Estimates for ideal, clean interfaces

At the ML-r²SCAN+rVV10 level, Pm-3n V3Ge(110) on I41/amd YSi2(001) shows a work of separation W_sep of 4.6 J m-2.